Output of a DFT surrogate (not first-principles results)

ML-r2SCAN run on Ca1 Ga1 Mg1 O2 Pt1 (space group #129), (001) face finished: surface energy = 0.93 J/m2
ML-r2SCAN+rVV10 run on I2 Nb1 Y2 (space group #12), (001) face finished: surface energy = 0.23 J/m2
ML-r2SCAN run on Ca12Zr12Zn2B6Pt (space group P1), (01-1) surface finished: surface energy = 0.75 J/m2
ML-r2SCAN+rVV10 run on Co2 Pb1 S1 Se3 Si3 (space group #148), (022̄1) face finished: surface energy = 0.87 J/m2